Predictions of a model fitted to DFT (not first-principles results).

Calculations on V3AlBi2 (P-1, triclinic) with ML-DFT-r2SCAN yield a vib. free energy (200 K) of 8 meV atom⁻¹.
With ML-DFT-r2SCAN, we obtain for SrCaLaSbO6 (Pc, monoclinic) a vib. free energy (200 K) of 46 meV atom⁻¹.
Calculations on Sr22Ag7AsAu6 (Pnma) with ML-DFT-r2SCAN yield a vib. free energy (200 K) of -34 meV atom⁻¹.
With ML-DFT-r2SCAN, we obtain for CsLu2NbO6 (P-1, triclinic) a vib. free energy (200 K) of 42 meV atom⁻¹.
Calculations on Cu2InAlSe4 (I-4, tetragonal) with ML-DFT-r2SCAN yield a vib. free energy (200 K) of 2 meV atom⁻¹.
Calculations on Hf2In (I4/mmm, tetragonal) with ML-DFT-r2SCAN yield a vib. free energy (200 K) of -13 meV atom⁻¹.
With ML-DFT-r2SCAN, we obtain for CsZn2(HPO4)(PO4) (P-1) a vib. free energy (200 K) of 82 meV atom⁻¹.
Calculations on ZnPuF6 (P312) with ML-DFT-r2SCAN yield a vib. free energy (200 K) of 27 meV atom⁻¹.
With ML-r²SCAN+rVV10, we obtain for MgAlGaTe2S2 (P1) a vib. free energy (200 K) of 14 meV atom⁻¹.
With ML-r²SCAN+rVV10, we obtain for Sr5Bi3F (I4/mcm, tetragonal) a vib. free energy (200 K) of -21 meV atom⁻¹.
With ML-DFT-r2SCAN, we obtain for CaFe3Co18Si3Au (R3) a vib. free energy (200 K) of 22 meV atom⁻¹.
Calculations on KSiF6 (Cmcm, orthorhombic) with ML-DFT-r2SCAN yield a vib. free energy (200 K) of 42 meV atom⁻¹.